Surrogate-model predictions

Q: What does surrogate HSE06 give for Ti replacing a Hf atom beside Ni substituting for Hf in monoclinic HfO2 (remark: shallow levels aren't counted)?
A: The thermodynamic -3/-4 level above the valence band is 5.29 eV.

Q: What does ML-r2SCAN give for the Si_O–V_O complex in charge state +2 in ZrO2 (P21/c) (monoclinic)?
A: The long-range migration barrier is 2.48 eV.

Task: estimate the estimated HSE06 result for a complex of Ga substituting for Si and a N_i interstitial in 4H-SiC.
Answer: charge-neutral pair binding energy 1.59 eV

Q: What does ML-estimated HSE06 give for one Cu atom in place of a host Si atom adjacent to one Na atom in an interstitial position in α-quartz SiO2?
A: The stabilization energy of the pair in Cu_Si(0) + Na_i(+1) → Cu_Si–Na_i(+1) is 0.78 eV.

Q: What does ML-HSE06 give for a Co_i interstitial beside Si on the Al site in alpha-Al2O3?
A: The binding energy for Si_Al(-1) + Co_i(-1) → Si_Al–Co_i(-2) is 1.89 eV.